| Compound | Space group | Method | Remark | Estimated bandgap energy [eV] |
|---|---|---|---|---|
| cubic Zn8As5P | F-43m | ML-HSE | - | 0.00 |
| monoclinic KCrOSe | Cc | ML-HSE | - | 2.30 |
| rhombohedral Co5Ti(PO4)6 | R3 | ML-HSE | - | 1.46 |
| hexagonal CaTi6Hg2GeB8 | P6_3mc | ML-HSE | - | 0.00 |
| trigonal La6SnGe2S12 | P3 | ML-HSE | - | 1.79 |
| Li3ScLuV3Pt5Si5 | Imm2 | ML-HSE | - | 1.08 |
| orthorhombic HMgF3 | Pnma | ML-DD-RSH-CAM | - | 11.26 |
| tetragonal Bi2BeB2O7 | P-42_1m | ML-HSE06+D3 | - | 4.02 |
| monoclinic Hf3TiPb2O10 | C2/c | ML-DD-r2SCANH with spin-orbit coupling | - | 4.09 |
| Ca2PO4 | Pbam | ML-GW (G0W0@r2SCAN) | - | 5.05 |
| triclinic CaInGa3HgTe8 | P-1 | ML-HSE | - | 1.45 |
| trigonal Tb2Lu4S9 | P-3c1 | ML-HSE | 4f levels left out | 3.33 |
| monoclinic Na3ThPu2Se6 | C2/m | ML-HSE | - | 0.00 |
| orthorhombic Ba3SrPt2Se2S6 | Ama2 | ML-GW (G0W0@r2SCAN) | - | 2.33 |
| cubic Rb8Bi3Ta5O24 | Pm-3m | ML-HSE | - | 1.85 |
| monoclinic Sr2Mg2HfN4 | C2/m | ML-HSE | - | 2.00 |
| monoclinic (NH4)2S5 | P2_1/c | ML-HSE | - | 3.15 |
| triclinic Rb2Pt3Sb3 | P1 | ML-HSE | - | 0.00 |
| trigonal CuGe2Se3 | P-3m1 | ML-G0W0 with spin-orbit coupling | - | 0.27 |
| monoclinic In3RhWN2O13 | P2_1/c | ML-HSE | - | 2.71 |
| tetragonal Ag2MgSiS4 | I-4 | ML-HSE | - | 3.06 |
| tetragonal InGaCuGe6Te13H | P-4 | ML-HSE06 with spin-orbit coupling | - | 0.89 |
| CdTlAs | Pnma | ML-HSE | - | 0.20 |
| AlHfTa5O16 | P2 | ML-HSE | - | 4.90 |